Crystal, Symmetry, Method, λ × ρ0 [×10⁻¹⁶ Ω m²]
BiWAl2, Fm-3m, ML-DFT (r2SCAN), 13
Co8Te, No. 139, ML-DFT (r2SCAN), 11
NiTi3C4, No. 65, ML-DFT (r2SCAN), 25
Bi5Ba4P2, No. 10, ML-r2SCAN+rVV10, 28
V4SiSe8, No. 216, ML-r2SCAN+rVV10, 81
AlPt3Y2Ge4, No. 115, ML-DFT (r2SCAN), 20
Ni6Cu10Co2Fe3La18, No. 71, ML-DFT (r2SCAN), 31
La4ZnIn2, Cmmm, ML-DFT (r2SCAN), 24
GaCo3Mn2, No. 166, ML-DFT (r2SCAN), 13
SrAuZn2Bi, R3m, ML-DFT (r2SCAN), 23
In2Ag6Sr, No. 123, ML-DFT (r2SCAN), 14
Au3W4Sc2C3, No. 15, ML-DFT (r2SCAN), 18
Ca21Zr3MnB13, P63/mmc, ML-DFT (r2SCAN), 48
SnPd12Zr3, No. 123, ML-DFT (r2SCAN), 50
Fe2Ru2La, No. 139, ML-DFT (r2SCAN), 19
ZnMnSc2C, No. 123, ML-DFT (r2SCAN), 19